Estimates, from a fitted model

The reference value for the ML-estimated Debye temperature of BaW₂Si₂ is 250 K.
The reference value for the ML-estimated highest phonon frequency of CdSb2 is 185 cm⁻¹.
The reference value for the ML-estimated average atomic volume of H7WC3O2BrCl4 is 15.29 Å³.
The reference value for the ML-estimated bulk modulus of Rb₂Ce(PO₄)₂ is 33 GPa.
The reference value for the ML-estimated average atomic volume of FePS₁.₇Se₁.₃ is 20.0 Å³.
The reference value for the ML-estimated shear modulus of Mn₀.₅₄P₀.₄₆O₂ is 46 GPa.
The reference value for the ML-estimated band-gap energy of BiB2.7N0.3O6 is 3.7 eV.
The reference value for the ML-estimated high-frequency dielectric constant of Cs₂TlI₃ is 3.3.
The reference value for the ML-estimated bulk modulus of Zr₅Al₂.₂₆Si₀.₇₄ is 90 GPa.
The reference value for the ML-estimated Debye temperature of CeRe₂Ge₂ is 280 K.
The reference value for the ML-estimated thermal conductivity of Zr0.95Y0.05O1.926 is 6.7 W/mK.
The reference value for the ML-estimated band-gap energy of CsPbBr₂.₉₃Cl₀.₀₇ (space group No. 62) is 2.6 eV.